Rough figures, taken from calculations and perturbed at random.

Here the complex binding energy for Mg_In′ + v_In′′ -> (Mg_In–v_In)′′′ (positive = bound) for the (Mg_In–v_In) defect complex in zinc blende indium(III) phosphide (F4̄3m) (remark: Mg_In–v_In can rearrange into a lower defect; v_In can rearrange into a lower defect) is given by approximate HSE06 as -0.61 eV.
If approximate HSE06 + spin-orbit coupling is used for MgS0.9375Te0.0625/Zn0.3125Cd0.6875S0.625Se0.3125Te0.0625 on CdS(001), the resulting VBO (MgS₀.₉₃₇₅Te₀.₀₆₂₅ − Zn₀.₃₁₂₅Cd₀.₆₈₇₅S₀.₆₂₅Se₀.₃₁₂₅Te₀.₀₆₂₅) is about -0.70 eV.
In the case of cobalt-vacancy-assisted migration of cobalt-site gold in hexagonal Co (cobalt) (P6₃/mmc, hcp), the diffusion activation energy Q from approximate r2SCAN is 2.05 eV.
If you need the work of separation W_sep for Pb(111) on Mo2C(110) (ζ-Fe2N structure), approximate r2SCAN+rVV10 gives 2.61 J/m2.
Estimated CBO (GaP − AlAs₀.₁₈₇₅P₀.₈₁₂₅) for the interface of AlAs₀.₁₈₇₅P₀.₈₁₂₅ with gallium phosphide on a (001) GaP substrate (approximate HSE06 + spin-orbit coupling): 0.52 eV.
The approximate HSE06 functional places the complex binding energy for Al_B× + Si_B• -> (Al_B–Si_B)• (positive = bound) for the (Al_B–Si_B) defect complex in hexagonal boron nitride at 0.28 eV.
Question: For Sn migration by the vacancy mechanism in In2O3 (Ia-3, bixbyite, on In's site, paired with a vacancy of In, charge -2), what is the E_mig for 3D diffusion in approximate HSE06? Answer: 2.96 eV.
